Approximate values from a learned model for materials that may not exist:

At the ML-DFT-r2SCAN level, NiSr$_{8}$Ba$_{6}$ (R$\bar{3}$, no. 148) shows a transverse sound speed of 1.33 km/s.
According to ML-DFT-r2SCAN, CuRuBa$_{4}$ (Cmmm, no. 65) has a transverse sound speed of 1.23 km/s.
According to ML-r²SCAN+U, IrCu$_{2}$Fe$_{4}$Sr$_{3}$O$_{13}$ (P$\bar{3}$m1, no. 164) has a transverse sound speed of 2.62 km/s.
At the ML-DFT-r2SCAN level, Ni$_{4}$GaCaH$_{4}$ (Pmn2$_{1}$, no. 31) shows a transverse sound speed of 2.91 km/s.
At the ML-DFT-r2SCAN level, BaCaYGa2 (P4mm) shows a transverse sound speed of 2.12 km/s.
At the ML-DFT-r2SCAN level, BaNi2Ga3 (Cmcm) shows a transverse sound speed of 2.53 km/s.
According to ML-DFT-r2SCAN, Y$_{11}$Bi$_{5}$O$_{24}$ (P1, no. 1) has a transverse sound speed of 2.64 km/s.
According to ML-DFT-r2SCAN, VSb (P$\bar{6}$m2, no. 187) has a transverse sound speed of 2.85 km/s.
According to ML-DFT-r2SCAN, IrTi2O6 (C2/c) has a transverse sound speed of 3.59 km/s.
According to ML-DFT-r2SCAN, Mo$_{3}$Cr$_{2}$Ta$_{2}$Hf$_{3}$C$_{10}$ (R3m, no. 160) has a transverse sound speed of 4.16 km/s.
At the ML-r²SCAN+rVV10 level, AlAsCu$_{4}$ (I222, no. 23) shows a transverse sound speed of 2.38 km/s.
According to ML-DFT-r2SCAN, La$_{2}$O$_{3}$AuSb$_{4}$ (P$\bar{4}$m2, no. 115) has a transverse sound speed of 1.84 km/s.